Estimates, from a fitted model

# ML-estimated volume per atom [Å³]; ML-estimated melting point [K]; ML-estimated Young's modulus E [gigapascals]; ML-estimated bulk modulus [GPa]
GaKH2AsO4F3, 12.4 814 54 36
Rb2MnNiC6N6, 16.9 812 49.1 42
Nd3La11Sb2S15O11, 21 1739 95 77
AlGaTe2Se (space group Cmc21), 29 1115 46.3 35
Fe2BaN2O, 14.8 1509 109 90
Cs2SbMo4P2, 26 1391 52 37
CaTiP2O7.36Se0.64, 13.3 1298 103 63
Rb2P2Br2O7, 19.1 706 28.7 20
ErSbRh3, 17.0 1766 167 160
ScSm3O6, 14.7 2503 174 150
SrMo3H8Se11, 19.9 728 27.9 21
Sr19C8N7, 24 1341 55 47
SiNbTaN3, 10.7 2292 424 290
RuMnCl6, 24 578 22.8 14
CrTa3O4, 11.5 2256 281 220
Eu2B5NO9, 10.6 1385 141 110
Mo3CoB3, 10.3 2312 486 320
Ba2KScB4O10, 13.3 1479 81 60
Na4PbS4, 24 870 28.8 23
Y3TcO8, 12.5 1984 169 140
Dy15Gd2SrK7O30, 15.6 2168 136 110
HfH10O4Te2Cl4, 15.9 480 16.0 13
Ga0.92In0.08As (space group F-43m), 23 1344 105 72
SbAuSe4, 26 788 35.8 27